Within ML-RPBE, a (112)-oriented B$_{2}$CoW$_{2}$ surface (No. 71) is found to have an adsorption energy of N by RPBE of -1.09 eV. Within ML-RPBE, the (103) surface of LaPt5Al2 (Immm) is found to have an adsorption energy of O by RPBE of -0.46 eV. a (001)-oriented PPbTa$_{5}$ surface (No. 123) was studied in ML-DFT-r2SCAN, where its adsorption energy of H by r2SCAN equals -0.56 eV. a (010)-oriented GdNdO$_{4}$ surface (No. 8) was studied in an ML model of the study of adsorption in HSE06 (starting from r²SCAN's structures), where its adsorption energy of F by HSE06 equals -0.02 eV.